Estimated by a model fitted to DFT

{"formula": "4H-SiC", "sg": "P63mc", "case": "indium substituting for carbon paired with titanium in place of one silicon atom", "xc": "ML-predicted HSE06", "complex binding energy for total charge +1 [eV]": 0.92}
{"formula": "AlN", "case": "substitutional Hf on the Al site paired with vanadium in an interstitial position", "xc": "surrogate HSE06", "binding energy (positive if they attract) (Hf_Al(+1) + vanadium_i(+1) → Hf_Al–vanadium_i(+2)) [eV]": -0.06}
{"formula": "zircon (ZrSiO4)", "case": "nearest-neighbor pair of a Cl interstitial and Ni at a Zr site", "xc": "ML-predicted HSE06", "binding energy (attraction positive) for Ni_Zr(-1) + Cl_i(+1) → Ni_Zr–Cl_i(0) [eV]": 1.9}
{"formula": "wurtzite BeO", "sg": "P63mc", "case": "F on O's site next to Sr on Be's site", "xc": "ML-estimated HSE06", "complex binding energy for total charge +1 [eV]": 1}
{"formula": "zinc-blende CdTe", "case": "Ga_Cd-Y_Cd pair", "xc": "ML-estimated HSE06", "pair binding energy at total charge +2 [eV]": -0.2}
{"formula": "monoclinic HfO2", "sg": "P21/c", "case": "interstitial N atom adjacent to Ca at a site normally held by Hf", "xc": "ML-predicted HSE06", "binding energy (positive if they attract) (Ca_Hf(-2) + N_i(-3) → Ca_Hf–N_i(-5)) [eV]": -0.92}
{"formula": "cubic InP", "sg": "F-43m", "case": "1NN complex of Ga on the P sublattice with C occupying one P site", "xc": "surrogate HSE06", "binding energy of the 0 complex [eV]": 0.66}
{"formula": "Hf0.5Zr0.5O2 in hafnia's polar orthorhombic form, with Hf and Zr in alternate (001) planes", "case": "nearest-neighbour pair of Ca substituting for Hf and substitutional Zn on the Zr site", "xc": "estimated HSE06", "complex binding energy for total charge -2 [eV]": 0.87}
{"formula": "monoclinic ZrO2", "case": "P on O's site next to Sr on Zr's site", "xc": "ML-predicted HSE06", "binding energy when E_F lies at mid-gap [eV]": 1.56}
{"formula": "wurtzite GaN", "sg": "P63mc", "case": "Zr at a site normally held by Ga with the Be_i defect as its nearest neighbour", "xc": "ML-HSE06", "reaction energy gain for Zr_Ga(+1) + Be_i(+2) → Zr_Ga–Be_i(+3) [eV]": -0.85}
{"formula": "alpha-quartz SiO2", "sg": "P3221", "case": "nearest-neighbour configuration of an interstitial Cu atom and the V_O defect", "xc": "ML-estimated HSE06", "binding energy of the complex formed via v_O(0) + Cu_i(+1) → v_O–Cu_i(+1) [eV]": 0.85}
{"formula": "zinc-blende GaSb", "case": "nearest-neighbor pair of a Ti_Ga substitution and Mo at a Ga site", "xc": "surrogate HSE06", "binding energy (positive if they attract) (Fermi level at mid-gap) [eV]": 0.09}
{"formula": "2H-MoS2", "case": "extra Cl atom between lattice sites directly beside substitutional Ti on the Mo site", "xc": "ML-estimated HSE06", "binding energy (positive if they attract) (Ti_Mo(-1) + Cl_i(+1) → Ti_Mo–Cl_i(0)) [eV]": 1.15}
{"formula": "silicon", "case": "Mo on Si's site next to interstitial Mn", "xc": "surrogate HSE06", "Fermi-level-dependent binding energy at the valence band's top [eV]": -0.54}
{"formula": "h-BN", "sg": "P63/mmc", "case": "O on N's site next to Ti on B's site", "xc": "ML-predicted HSE06", "charge-conserving binding energy for O_N(+1) + Ti_B(-1) → O_N–Ti_B(0) [eV]": 2.91}
{"formula": "zinc-blende GaP", "sg": "F-43m", "case": "Ag on Ga's site next to Si on Ga's site", "xc": "ML-predicted HSE06", "energy lowering upon pairing, Ag_Ga(-2) + Si_Ga(+1) → Ag_Ga–Si_Ga(-1) [eV]": 0.75}
{"formula": "rutile SnO2", "case": "C_O-V_O pair", "xc": "surrogate HSE06", "complex binding energy, C_O(+2) + v_O(0) → C_O–v_O(+2) [eV]": 1.21}
{"formula": "germanium", "case": "single Si atom replacing Ge and N at an interstitial site side by side", "xc": "ML-HSE06", "fixed-charge binding energy for Si_Ge(0) + N_i(0) → Si_Ge–N_i(0) [eV]": 0.49}
{"formula": "diamond", "case": "Be_i-Mn_i pair", "xc": "surrogate HSE06", "binding energy of the complex formed via Be_i(+1) + Mn_i(+1) → Be_i–Mn_i(+2) [eV]": 0.42}
{"formula": "α-Al2O3", "case": "complex formed by interstitial vanadium and Zr substituting for Al", "xc": "ML-estimated DFT-HSE06", "E_bind for Zr_Al^0 + vanadium_i^+ → (Zr_Al–vanadium_i)^+ (isolated defects minus complex) [eV]": 1.23}
{"formula": "cubic Y2O3", "case": "Ga on Y's site next to La on Y's site", "xc": "ML-estimated HSE06", "charge-neutral pair binding energy [eV]": 0.25}
{"formula": "zinc-blende AlAs", "sg": "F-43m", "case": "N on As's site next to N on As's site", "xc": "surrogate HSE06", "neutral complex dissociation energy [eV]": -0.22}
{"formula": "crystalline InGaZnO4, with Ga and Zn ordered in rows", "case": "Ag_Ga-La_Zn complex", "xc": "surrogate HSE06", "energy released by the reaction Ag_Ga(+1) + La_Zn(+1) → Ag_Ga–La_Zn(+2) [eV]": -0.05}
{"formula": "bixbyite In2O3", "case": "C on O's site next to interstitial Li", "xc": "ML-predicted HSE06", "equilibrium binding energy at the conduction band's bottom [eV]": 0.14}
{"formula": "zinc-blende GaAs", "case": "Ag on Ga's site next to As on Ga's site", "xc": "ML-estimated HSE06", "binding energy in the neutral charge state [eV]": 1.72}
{"formula": "rock-salt MgO", "case": "nearest-neighbor pair of an extra, interstitial cobalt atom and a gallium atom occupying a magnesium site", "xc": "estimated HSE06", "fixed-charge binding energy (q = 0) [eV]": 1.2}
{"formula": "wurtzite ZnO", "sg": "P63mc", "case": "Ag on Zn's site next to interstitial C", "xc": "ML-HSE06", "binding energy (positive if they attract) (Ag_Zn(0) + C_i(+2) → Ag_Zn–C_i(+2)) [eV]": 0.8}
{"formula": "rutile GeO2", "case": "Co atom at an interstitial site beside P on the O site", "xc": "ML-HSE06", "binding energy (attraction positive) for P_O(+5) + Co_i(+2) → P_O–Co_i(+7) [eV]": -2.23}
{"formula": "hafnon (HfSiO4)", "case": "single Ti atom replacing Hf next to Br substituting for O", "xc": "ML-estimated HSE06", "reaction energy gain for Br_O(+2) + Ti_Hf(0) → Br_O–Ti_Hf(+2) [eV]": 0.54}
{"formula": "β-Si3N4", "case": "nearest-neighbour pair of La at a site normally held by Si and an extra O atom between lattice sites", "xc": "ML-predicted HSE06", "binding energy (attraction positive) for La_Si(-1) + O_i(-1) → La_Si–O_i(-2) [eV]": 0.33}
{"formula": "SiGe, ordered as zinc blende (the real alloy is random)", "case": "Ga_Ge-S_Ge complex", "xc": "surrogate HSE06", "binding energy of the complex formed via Ga_Ge(-1) + S_Ge(0) → Ga_Ge–S_Ge(-1) [eV]": 0.23}